Values estimated by a neural network for real and hypothetical materials

Q: What does ML-HSE06+SOC give for the junction between AlGaSb (Al fraction 0.875) and Al0.25Ga0.75As0.5Sb0.5, strained to InP (001) (remark: this method failed a lab check)?
A: The hole barrier from the first layer into the second is 0.21 eV.

Task: estimate the ML-r2SCAN meta-GGA result for amorphous Ge17.3Ti16O66.7 (remark: a learned potential made the glass).
Answer: static dielectric constant 12.0

Task: estimate the ML-r2SCAN+rVV10 result for amorphous Zr31.54Bi1.34Ti0.67O66.44 (remark: a learned potential made the glass).
Answer: density 5.65 g/cm³

Task: estimate the ML model of a dielectric-dependent hybrid+SOC result for the junction between Sr0.5Ca0.5Zr0.5Ti0.5O3 and yttrium scandate, strained to La0.5Bi0.5ScO3 (001) (remark: this method failed a lab check).
Answer: hole barrier from the first layer into the second -0.27 eV

Task: estimate the ML-r2SCAN meta-GGA result for CsNa3Li12Si4O16 [I4/m, #87].
Answer: mean electron effective mass 0.55 electron masses

Task: estimate the ML-r2SCAN+rVV10 result for the (001) surface of Nb5Tl2Te2 [P4/nmm].
Answer: work function 3.99 eV

Task: estimate the ML model of the study of a defect (r2SCAN, against HSE06's band edges, with one trapped carrier's self-interaction removed) result for a nitrogen-for-silicon substitution in zinc orthosilicate-IV (remark: further charges may be stable).
Answer: defect's formation energy in mid-gap, under the growth that favours it 6.66 eV

Task: estimate the ML-r2SCAN meta-GGA result for the (100) face of Zr5InMo4Pd2 [P4_2/mnm, #136].
Answer: work function 3.93 eV

Q: What does ML-r2SCAN+rVV10 give for InSb3O6(TaO4)2 [P1, #1]?
A: The formation energy is -2.13 eV per atom.

Task: estimate the ML-r2SCAN meta-GGA result for a film of crystalline NbRu on hafnium silicate, with 2 interfacial O atoms per nm² (remark: a learned potential made the glass).
Answer: unrelaxed work of separation 2.09 J/m²

Task: estimate the ML-r2SCAN meta-GGA result for amorphous Si32.6Sr3.2O55.9N8.3 (remark: a learned potential made the glass).
Answer: static dielectric constant 5.37

Task: estimate the ML-r2SCAN with hybrid band edges result for ferric oxide on top of germanium (remark: a learned potential made the glass; this method failed a lab check).
Answer: electron barrier 1.40 eV

Task: estimate the ML-r2SCAN+rVV10 result for the (11-1) face of CuV2Te4 [C2/m, #12].
Answer: work function 5.07 eV

Q: What does ML-r2SCAN+rVV10 give for Pd6Hg9ZnTe2 [P-4m2]?
A: The formation energy is -0.17 eV per atom.

Task: estimate the ML-r2SCAN+U result for LiBi(PO4)F [P-1, #2].
Answer: bulk modulus 59 GPa

Q: What does ML-r2SCAN meta-GGA give for Ta2NbB2 [P4/mbm, #127]?
A: The resistivity at 300 K is 9.5 μΩ cm.

Q: What does ML-r2SCAN+rVV10 with HSE06 band edges give for a lithium-for-strontium substitution in Sr2AlGeP [P2_1/m, #11] (remark: further charges may be stable)?
A: The transition level above valence band (0/-1) is 0.00 eV.

Q: What does ML-r2SCAN+U give for Ca19VO20 [P42/mmc] (remark: without LO-TO splitting)?
A: The highest zone-center phonon frequency is 509 cm⁻¹.

Task: estimate the ML-r2SCAN meta-GGA result for ordered Zr0.25Ti0.75C [C2/m, #12].
Answer: bulk modulus 251 GPa

Task: estimate the ML-r2SCAN meta-GGA result for La2CoRhN [P4/mmm].
Answer: plasma energy in r2SCAN 3.22 eV

Task: estimate the ML-r2SCAN+U and HSE06 result for Li4SrMg3F12 [P23, #195].
Answer: static dielectric constant 8.4

Task: estimate the ML-r2SCAN+rVV10 result for hexagonal copper aluminum oxide (11-20) covered by cubic aluminum arsenide (100), fit 3 (remark: this method failed a lab check).
Answer: work of separation 1.40 J/m²

Q: What does ML-r2SCAN meta-GGA give for Ni3MgGe2 [P6/mmm, #191]?
A: The shear modulus is 64 GPa.

Q: What does ML-r2SCAN+rVV10 with HSE06 band edges give for titanium dioxide (110) (rutile type) with a platinum(001) overlayer?
A: The electron barrier is 0.69 eV.

Q: What does ML-r2SCAN+U give for Ca3EuGaSi3O12 [C2/c, #15]?
A: The predicted band gap is 1.01 eV.

Task: estimate the ML-HSE06 hybrid DFT result for a selenium-for-arsenic substitution in Sr3AlAs3 [Cmce, #64] (remark: further charges may be stable).
Answer: transition level above valence band (+1/0) 1.59 eV

Task: estimate the ML-r2SCAN+rVV10 result for monolayer TiS3 on Cu(111).
Answer: unrelaxed work of separation 1.35 J/m²

Task: estimate the ML-r2SCAN meta-GGA result for the (11-1) face of NaSr2Pd [C2/m, #12].
Answer: surface energy 0.34 J/m²

Q: What does ML-r2SCAN meta-GGA give for the (101) face of Ba3Al2P4 [C2/c, #15]?
A: The ionization potential is 3.51 eV.

Task: estimate the ML-r2SCAN meta-GGA result for a film of Ta3Bi on alumina (remark: a learned potential made the glass).
Answer: unrelaxed work of separation 0.48 J/m²

Task: estimate the ML-r2SCAN+U and HSE06 result for RaMnF6 [R-3m].
Answer: static dielectric constant 7.4

Task: estimate the ML-HSE06 hybrid DFT result for Ga2Sn2O5 [C2/c, #15].
Answer: predicted band gap 2.83 eV